Approximate values from a learned model for known or invented materials (not simulated directly).

zinc monoxide (P6_3mc), Ag(Zn) center by ML-r2SCAN with HSE06 band edges (remark: further charges may be stable) -> transition level ε(0/−) measured from the VBM 1.38 eV
CaLaGa3OS6 (P21), Ga on Ca's site by ML-r2SCAN with HSE06 band edges (remark: further charges may be stable) -> transition level ε(0/−) measured from the VBM 1.87 eV
Ba3NF3 (P2_1/m), Si(N) center by ML-DD-RSH-CAM (remark: further charges may be stable) -> transition level ε(0/−) measured from the VBM 2.61 eV
Ag2ZnSiTe4 (I-42m), Zn(Si) center by ML-r2SCAN+rVV10 with HSE06 band edges (remark: further charges may be stable) -> transition level ε(0/−) measured from the VBM 0.11 eV
In4GeSb2Te (I-4), Mg(In) center by ML-HSE06 (remark: further charges may be stable) -> transition level ε(0/−) measured from the VBM 0.02 eV
Sr3Ta6Si4O26 (P-62m), C(Si) center by ML-HSE06 (remark: further charges may be stable) -> transition level ε(0/−) measured from the VBM 4.66 eV
gallium monoselenide (P6_3/mmc), P(Se) center by ML-DD-RSH-CAM (remark: further charges may be stable) -> transition level ε(0/−) measured from the VBM 0.37 eV
Ag2CdSiS4 (P212121), S on Si's site by ML-HSE06 (remark: further charges may be stable) -> transition level ε(0/−) measured from the VBM 1.34 eV
magnesium titanium trioxide (R3c), H(i) center by ML-DD-RSH-CAM (remark: further charges may be stable) -> transition level ε(0/−) measured from the VBM 5.61 eV
CsZnF3 (P63/mmc), Pr on Zn's site by ML-r2SCAN+rVV10 with HSE06 band edges (remark: further charges may be stable; 4f levels left out) -> transition level ε(0/−) measured from the VBM 6.94 eV
LaZnAsO (P4/nmm), Sr(La) center by ML-HSE06 (remark: further charges may be stable) -> transition level ε(0/−) measured from the VBM 0.00 eV
MgGe2O5 (P-1), Zn(Mg) center by ML-r2SCAN with HSE06 band edges (remark: further charges may be stable) -> transition level ε(0/−) measured from the VBM 4.99 eV
BaCuSi2P3 (P2_1/m), C(P) center by ML-r2SCAN with HSE06 band edges (remark: further charges may be stable) -> transition level ε(0/−) measured from the VBM 0.08 eV
ordered Ga0.5Al0.5As (R3m), S(Ga) center by ML-HSE06 (remark: further charges may be stable) -> transition level ε(0/−) measured from the VBM 0.97 eV
Bi6SeS12 (R-3), S(i) center by ML-HSE06 (remark: further charges may be stable) -> transition level ε(0/−) measured from the VBM 1.02 eV
C16H6O8Pb2 (C2/m), H(C) center by ML-r2SCAN with HSE06 band edges (remark: further charges may be stable) -> transition level ε(0/−) measured from the VBM 1.77 eV
silver gallate (R-3m), C(O) center by ML-HSE06 (remark: further charges may be stable) -> transition level ε(0/−) measured from the VBM 1.68 eV
strontium gallate (P2_1/c), Li(Sr) center by ML-HSE06 (remark: further charges may be stable) -> transition level ε(0/−) measured from the VBM 1.06 eV
AgCu2PS4 (Pmn2_1), I(S) center by ML-r2SCAN with HSE06 band edges (remark: further charges may be stable) -> transition level ε(0/−) measured from the VBM 1.27 eV
Sr5Ge2N6 (C2/c), Ga(Ge) center by ML-r2SCAN with HSE06 band edges (remark: further charges may be stable) -> transition level ε(0/−) measured from the VBM 0.70 eV
Ag3TaTe4 (P-43m), V(Ag) center by ML-r2SCAN+rVV10 with HSE06 band edges (remark: further charges may be stable) -> transition level ε(0/−) measured from the VBM 0.11 eV
zinc monosulfide (P3m1), Li(Zn) center by ML-HSE06 (remark: further charges may be stable) -> transition level ε(0/−) measured from the VBM 0.22 eV
Ba4Ti3O10 (Fmm2), Co(Ti) center by ML-r2SCAN with HSE06 band edges (remark: further charges may be stable) -> transition level ε(0/−) measured from the VBM 1.45 eV
BaCaCoN2 (C222), Hf(Ca) center by ML-r2SCAN with HSE06 band edges (remark: further charges may be stable) -> transition level ε(0/−) measured from the VBM 1.69 eV